Neural-network predictions (not first-principles results):

ML-r2SCAN meta-GGA predicts that ordered BaZr0.5Ti0.5N2 [P4mm] has a static dielectric constant of 29.8.
ML-r²SCAN and r²SCAN+rVV10 predicts that sodium yttrium sulfide [R-3m] has a static dielectric constant of 12.0.
ML-r²SCANh gives BaHg3Ti4O12 [R3] a static dielectric constant of 107.
ML-r2SCAN meta-GGA gives RbVGaS2Cl6 [P-42c] a static dielectric constant of 5.64.
ML-r2SCAN meta-GGA gives manganese orthosilicate [I-42d] a static dielectric constant of 7.9.
ML-r²SCAN and r²SCAN+rVV10 gives Mg2Pb9S2Br18 [I4/m] a static dielectric constant of 25.8.
ML-r2SCAN meta-GGA gives BeZnGe2Sb4 [I-4] a static dielectric constant of 16.3.
ML-r2SCAN meta-GGA predicts that Li6Ti5Nb2Cd3O21 [P-1] has a static dielectric constant of 39.8.